ML estimates (not simulated directly)

## O4 S9 Se3 Si8 in P-31m, trigonal
ML-r²SCAN+rVV10 results
inverse volume compressibility: 13 GPa

## Cl6 Rb1 Tc1 in R-3m, rhombohedral
ML-r²SCAN+rVV10 results
inverse volume compressibility: 17 GPa

## Rh1 Ru2 V1 in P1, triclinic
ML-r2SCAN meta-GGA results
inverse volume compressibility: 296 GPa

## Ga1 In1 Rb6 S6 in C2/m, monoclinic
ML-r²SCAN+rVV10 results
inverse volume compressibility: 22 GPa

## V6AuGa in Pm-3
ML-r2SCAN meta-GGA results
inverse volume compressibility: 144 GPa

## Co1 Ti4 Zn1 in P4/mcc, tetragonal
ML-r2SCAN meta-GGA results
inverse volume compressibility: 124 GPa

## Sr5YTi2Ga2 in Fmmm
ML-r2SCAN meta-GGA results
inverse volume compressibility: 27 GPa

## Ce1 P1 Pd1 in P6_3/mmc, hexagonal
ML-r2SCAN meta-GGA results
inverse volume compressibility: 102 GPa

## In1 La1 Sb2 in P4/mmm, tetragonal
ML-r²SCAN+rVV10 results
inverse volume compressibility: 59 GPa

## Pd1 Si1 Sr1 in P6_3/mmc, hexagonal
ML-r2SCAN meta-GGA results
inverse volume compressibility: 67 GPa

## Mg1 Ru6 Si5 in Immm, orthorhombic
ML-r2SCAN meta-GGA results
inverse volume compressibility: 255 GPa

## Y2Ag7Al in P-4m2
ML-r2SCAN meta-GGA results
inverse volume compressibility: 84 GPa

## Ge1 N7 Pr3 in C222_1, orthorhombic
ML-r2SCAN meta-GGA results
inverse volume compressibility: 131 GPa

## N2 Ni1 in Pa-3, cubic
ML-r2SCAN meta-GGA results
inverse volume compressibility: 187 GPa

## Ba1 Cd1 Pd1 in Pnma, orthorhombic
ML-r2SCAN meta-GGA results
inverse volume compressibility: 45 GPa

## Ge1 Y1 in Cmcm, orthorhombic
ML-r2SCAN meta-GGA results
inverse volume compressibility: 85 GPa

## Fe7 Nb3 Pd1 Rh1 in P3m1, trigonal
ML-r2SCAN meta-GGA results
inverse volume compressibility: 176 GPa

## SmIrCa2 in Cmcm
ML-r2SCAN meta-GGA results
inverse volume compressibility: 40 GPa

## Ba2 Mg2 Pd32 S19 in P-3m1, trigonal
ML-r2SCAN meta-GGA results
inverse volume compressibility: 115 GPa

## Ca2 Hg2 S5 Se3 Si2 in I-4, tetragonal
ML-r²SCAN+rVV10 results
inverse volume compressibility: 35 GPa

## Cu2 Ga6 Rh1 in P-62m, hexagonal
ML-r2SCAN meta-GGA results
inverse volume compressibility: 104 GPa

## Ca1 O3 Ti1 in I4/mcm, tetragonal
ML-r2SCAN meta-GGA results
inverse volume compressibility: 196 GPa

## Eu1 Os2 Sn2 in I4/mmm, tetragonal
ML-r2SCAN meta-GGA results
inverse volume compressibility: 110 GPa

## Ag1 S3 Se1 Sn2 in R-3m, rhombohedral
ML-r²SCAN+rVV10 results
inverse volume compressibility: 50 GPa

## Cu1 Mg1 in P2_1/m, monoclinic
ML-r2SCAN meta-GGA results
inverse volume compressibility: 70 GPa

## Ca1 Sc1 Zn1 in P6_3/mmc, hexagonal
ML-r2SCAN meta-GGA results
inverse volume compressibility: 42 GPa

## Mg2Al7PdS in P21/m
ML-r2SCAN meta-GGA results
inverse volume compressibility: 74 GPa

## Al4 Fe1 Pu1 in Pmma, orthorhombic
ML-r2SCAN meta-GGA results
inverse volume compressibility: 87 GPa

## Ca4 Ge2 Mg5 in P2/m, monoclinic
ML-r2SCAN meta-GGA results
inverse volume compressibility: 33 GPa

## Au6InSn in Pm-3
ML-r2SCAN meta-GGA results
inverse volume compressibility: 124 GPa

## Ba1 Po1 Se1 Sn1 in P6_3mc, hexagonal
ML-r²SCAN+rVV10 results
inverse volume compressibility: 32 GPa

## Cu1 Pd1 Zr2 in P2_1/m, monoclinic
ML-r2SCAN meta-GGA results
inverse volume compressibility: 134 GPa